compound & symmetry & method & remark & result \\
\hline
GaAs(100) covered by AuCu & - & ML-r2SCAN with HSE06 band edges & this method failed a lab check & p-type Schottky barrier 0.47 eV \\
Sr2AsSi2O8 & P4bm, no. 100 & ML-r2SCAN+U & - & volume per atom 14.3 Å³/atom \\
Ho2ZnSi2 & C2/m, no. 12 & ML-r2SCAN & - & minimum unscreened plasma energy over polarizations 2.26 eV \\
Ca6Gd3Sc5Mo2O22 & P-1, no. 2 & ML-r2SCAN + spin-orbit coupling & - & conduction-band spin-splitting constant α 0.0000 eV Å \\